Surrogate-model predictions

| formula | space group | case | theory | remark | result |
|---|---|---|---|---|---|
| wurtzite GaN | - | Be on Ga's site next to interstitial O | ML-estimated HSE06 | shallow levels aren't counted | CBM-referenced depth of ε(+1/0) 2.59 eV |
| HfO2 | Pca21 | Lu occupying one Hf site next to Be substituting for Hf | ML-HSE06 | shallow levels aren't counted | CBM-referenced depth of ε(+1/0) 5.32 eV |
| wurtzite AlN | - | nearest-neighbor pair of a Cl interstitial and a Mn_Al substitution | surrogate HSE06 | shallow levels aren't counted | CBM-referenced depth of ε(0/-1) 1.95 eV |
| Hf0.5Zr0.5O2 in hafnia's polar orthorhombic form, with Hf and Zr in alternate (001) planes | - | complex of substitutional Cu on the Zr sublattice and substitutional Fe on the Hf sublattice | estimated HSE06 | shallow levels aren't counted | E_C − ε(+2/+1) 5.17 eV |
| monoclinic ZrO2 | - | nearest-neighbour configuration of Sn occupying one Zr site and a single Ni interstitial | surrogate HSE06 | shallow levels aren't counted | energy of the +1/0 transition below the conduction band bottom 2.12 eV |
| 4H-SiC | P63mc | complex of Al substituting for C and F in place of one C atom | ML-estimated HSE06 | shallow levels aren't counted | distance of the +1/0 level below the conduction band 1.68 eV |
| silicon | - | Ru on Si's site next to S on Si's site | ML-predicted HSE06 | shallow levels aren't counted | transition level below conduction band (+1/0) 0.34 eV |
| low quartz (SiO2) | - | interstitial F next to interstitial O | ML-estimated HSE06 | shallow levels aren't counted | transition level below conduction band (+1/0) 7.17 eV |
| Si2N2O | Cmc21 | single S atom replacing O and a single N atom replacing O side by side | ML-HSE06 | shallow levels aren't counted | ε(+1/0) measured down from the conduction band edge 5 eV |